A fitted model's guesses for materials that may not exist (not simulated directly).

When a neutral aluminum monovacancy (V_Al) in AlInGa4Ge4Pd (space group #99) (aluminum chemical potential at its upper limit) is calculated with ML-r²SCAN, the formation energy is 0.91 eV.
We ran ML-r²SCAN on the (011) surface of Ti2VN3 (space group Immm) and found that its work function is 3.15 eV.
When the Ta4MoC4 (11-20) surface (space group #156) is calculated with ML-PBEsol, the surface energy is 3.06 J/m2.
We ran ML-r²SCAN on Sr3Rh2Sb2 (space group #57) and found that its formation energy is -0.88 eV/atom.
When GeNbO4 (space group #31) is calculated with ML-r²SCAN+U and HSE06, the static dielectric constant is 30.5.
When a zinc monovacancy (V_Zn) in MgZn4S5 (space group #156) is calculated with ML-HSE06 (remark: further charges may be stable), the transition level above valence band (0/-1) is 0.91 eV.
We ran ML-r²SCAN on La4Ni2OsRuO12 (space group C2/c) and found that its hole mass is 5.1 m_e.
When the Zr2RuRh (100) surface (space group #225) is calculated with ML-r²SCAN, the work function is 3.77 eV.
When SbAs3Te6 (space group #8) (absolute temperature 300 K) is calculated with ML-r²SCAN, the isotopically pure lattice thermal conductivity is 1.04 W/(m K).
We ran ML-r²SCAN+rVV10 with HSE06 band edges on a CuGaS2(110) (I-42d)/Al6Ge5(10-11) (R-3c) stack and found that its valence offset (film less substrate) is -0.89 eV.
When Al-Ti-O glass (cation ratio Al:Ti = 79:21) is calculated with ML-r²SCAN (remark: a learned potential made the glass), the static dielectric constant is 11.7.
When indium-site hafnium (Hf_In) in InAlP2 (space group #115) is calculated with ML-r²SCAN with HSE06 band edges (remark: further charges may be stable), the transition level above valence band (0/-1) is 2.25 eV.
When bilayer Ti2SiSe2 is calculated with ML-r²SCAN+rVV10 (remark: this method failed a lab check), the work of separation is 0.380 J/m².
We ran ML-r²SCAN on the V3Sn/CdTe(001) metal-semiconductor junction and found that its interface energy is 0.91 J/m².
When the Na4Pt5H2 (212) surface (space group #128) is calculated with ML-r²SCAN+rVV10, the surface energy is 1.03 J/m2.
We ran ML-r²SCAN, quasi-harmonic to first order on VNi2Pt (space group #139) and found that its mean linear thermal expansion at 300 K by r2SCAN is 9.9 10⁻⁶/K.